Surrogate-model predictions

the interface between Pd (111) and YB2 (10−11) was studied in ML-predicted r²SCAN+rVV10 (remark: this method has passed no lab check, and failed one on pairs that react), where its work of interfacial separation per unit area equals 3.9 J/m^2.
Within ML-predicted r²SCAN+rVV10, the orthorhombic Ag3Sn (001)/orthorhombic RuB2 (100) interface is found to have an interface separation energy of 2.42 J/m^2.
Within ML-predicted r²SCAN+rVV10, P4/mmm TiAl(101) on P6/mmm YCu5(10-10) is found to have an interface separation energy of 3 J/m^2.
the rhombohedral Sr2NI (0001)/cubic Cs2PtCl6 (111) interface was studied in ML-predicted r²SCAN+rVV10, where its interface separation energy equals 0.13 J/m^2.
Within ML-predicted r²SCAN+rVV10, the TaN (10-10) (P-62m)/hexagonal NbN (10-10) interface is found to have an interface separation energy of 3.68 J/m^2.
the Cu3Au-type HfIr3 (111)/rhombohedral Y2C (0001) interface was studied in ML-predicted r²SCAN+rVV10, where its interface separation energy equals 3.72 J/m^2.
Within ML-predicted r²SCAN+rVV10, the hexagonal Mg (0001)/cubic K2SiF6 (111) interface (remark: this method failed a lab check: work of separation) is found to have an interface separation energy of 0.06 J/m^2.
the cubic SrMg (100)/ilmenite-type CaSnO3 (10-14) interface was studied in ML-predicted r²SCAN+rVV10 (remark: this method failed a lab check: work of separation), where its interface separation energy equals 2.06 J/m^2.
the orthorhombic BaB2Se6 (001)/cubic Rb2Se (110) interface was studied in ML-predicted r²SCAN+rVV10, where its interface separation energy equals 0.32 J/m^2.
Within ML-predicted r²SCAN+rVV10, P63/mmc Ta2AlC(0001) on Pm-3m Fe4N(100) is found to have an interface separation energy of 5.35 J/m^2.
Within ML-predicted r²SCAN+rVV10, the face-centered cubic Th (110)/rhombohedral ZnSnF6 (11-20) interface (remark: this method failed a lab check: work of separation) is found to have an interface separation energy of 3.64 J/m^2.
Within ML-predicted r²SCAN+rVV10, the tetragonal Ti5Se4 (110)/tetragonal Sr3Ti2O7 (001) interface (remark: this method failed a lab check: work of separation) is found to have an interface separation energy of 0.83 J/m^2.
R-3m KPrO2(0001) on P-3m1 SrMg2Sb2(0001) was studied in ML-predicted r²SCAN+rVV10, where its interface separation energy equals 0.35 J/m^2.
P-31m Ta2N(0001) on Fm-3m Ac(111) was studied in ML-predicted r²SCAN+rVV10, where its interface separation energy equals 2.95 J/m^2.
Within ML-predicted r²SCAN+rVV10, the body-centered cubic V (100)/body-centered cubic Nb (110) interface is found to have an interface separation energy of 4.05 J/m^2.
the cubic LaB6 (111)/bct In (101) interface was studied in ML-predicted r²SCAN+rVV10, where its interface separation energy equals 1.04 J/m^2.
Within ML-predicted r²SCAN+rVV10, the interface between Be (0001) and MgO (110) (remark: this method failed a lab check: a work of adhesion's change between two substrates) is found to have a work of interfacial separation per unit area of 1.79 J/m^2.
the orthorhombic Pd2B (110)/orthorhombic Mo2C (101) interface was studied in ML-predicted r²SCAN+rVV10, where its interface separation energy equals 3.81 J/m^2.
Within ML-predicted r²SCAN+rVV10, the hexagonal FeSn (20-21)/hexagonal YCu5 (10-10) interface is found to have an interface separation energy of 2.31 J/m^2.
Fm-3m Au(100) on Pnnm NiSb2(110) was studied in ML-predicted r²SCAN+rVV10, where its interface separation energy equals 2.14 J/m^2.
Within ML-predicted r²SCAN+rVV10, Fd-3m MgCu2(100) on P63/mmc Cd(10-11) is found to have an interface separation energy of 2.21 J/m^2.
Within ML-predicted r²SCAN+rVV10, P-3m1 MgAl2C2(0001) on P4mm PbTiO3(100) is found to have an interface separation energy of 2.03 J/m^2.
Within ML-predicted r²SCAN+rVV10, the hexagonal NiSb (10-11)/orthorhombic Nb2C (100) interface is found to have an interface separation energy of 3.67 J/m^2.
Within ML-predicted r²SCAN+rVV10, the hexagonal Ti2InN (0001)/monoclinic CuAl (10-1) interface is found to have an interface separation energy of 3.78 J/m^2.
the trigonal Co2AlSi2 (0001)/bct In (001) interface was studied in ML-predicted r²SCAN+rVV10, where its interface separation energy equals 1.7 J/m^2.
the orthorhombic Zr2Se (110)/CsCl-type YAg (110) interface was studied in ML-predicted r²SCAN+rVV10, where its interface separation energy equals 2.17 J/m^2.
the hexagonal Be (0001)/CsCl-type TiRe (111) interface was studied in ML-predicted r²SCAN+rVV10, where its interface separation energy equals 4.69 J/m^2.
the MgCu2-type YPt2 (100)/orthorhombic SrH2 (100) interface was studied in ML-predicted r²SCAN+rVV10 (remark: this method failed a lab check: work of separation), where its interface separation energy equals 1.77 J/m^2.
the rhombohedral CsICl2 (01-12)/cubic ZnSe (110) interface was studied in ML-predicted r²SCAN+rVV10, where its interface separation energy equals 0.33 J/m^2.
the A15 Nb3Au (100)/tetragonal Nb5Te4 (110) interface was studied in ML-predicted r²SCAN+rVV10, where its interface separation energy equals 1.87 J/m^2.
the interface between Na (110) and O-terminated PtCoO2 (01−11) was studied in ML-predicted r²SCAN+rVV10 (remark: this method has passed no lab check, and failed one on pairs that react), where its work of interfacial separation per unit area equals 1.83 J/m^2.
P6/mmm TiB2(0001) on Pm-3m YPt3(111) was studied in ML-predicted r²SCAN+rVV10, where its interface separation energy equals 5.59 J/m^2.